Approximate values from a learned model for possibly hypothetical materials (not calculations).

According to ML-r2SCAN meta-GGA, monoclinic Sm2O2(O2) in C2 has an E_form of -3.15 eV per atom.